{"compound": "single-layer WSSe (S side down)/Ti₂CCl₂ interface", "method": "ML-r2SCAN+rVV10 with HSE06 band edges", "remark": "this method failed a lab check", "Schottky barrier to the conduction band [eV]": 0.72}
{"compound": "orthorhombic HfPdTc", "space_group": "Imma", "system": "(011) facet", "method": "ML-DFT-r2SCAN", "WF [eV]": 3.52}
{"compound": "crystalline TiAlN2 on amorphous ZrO2 with 4.5 O/nm² between them", "method": "ML-DFT-r2SCAN", "remark": "a learned potential made the glass; this method failed a lab check", "effective workfunction Φ_eff [eV]": 4.65}
{"compound": "monoclinic La₄Al₂O₉", "space_group": "P2₁/c", "system": "substitutional Mg impurity at the Al site", "method": "ML-DFT-HSE06", "remark": "further charges may be stable", "E(1−/0) - E_VBM [eV]": 0.81}